# Neural-network predictions for real and hypothetical materials

ML-DFT (r2SCAN) predicts that K2H2Te [C2/c, No. 15] has a me* of 0.64 m_e.
ML-r2SCAN with HSE06's shift predicts that non-crystalline SiO2-Y2O3-Sc2O3 (molar ratio 84.4:12.7:2.9) (remark: a learned potential made the glass; this method failed a lab check) has an estimated optical band gap (Tauc) of 6.51 eV.
ML-r2SCAN, without spin-orbit coupling, over all directions predicts that Ga3VO6 [Pbca, No. 61] has a me* of 5.1 m_e.
ML-r2SCAN+rVV10 predicts that PoTeS4 [P2/c] has an incompressibility of 24.1 GPa.
ML-HSE06+SOC predicts that GaSb0.8125As0.1875/In0.3125Ga0.6875As0.5625Sb0.4375, coherently strained to (001)-oriented GaAs (remark: this method failed a lab check) has a barrier height for electrons going from GaAs0.1875Sb0.8125 to In0.3125Ga0.6875As0.5625Sb0.4375 of -0.24 eV.
ML-DFT (r2SCAN) gives RbK2PdF5 [P4/mbm, No. 127] a me* of 34 m_e.
ML-DFT (r2SCAN) predicts that In3Se2S2 [Cm, No. 8] has an optical dielectric constant calculated with r2SCAN of 7.70.
ML-hybrid DFT (HSE06) gives BiAl2BO6 [P-1, No. 2] an estimated band gap of 4.65 eV.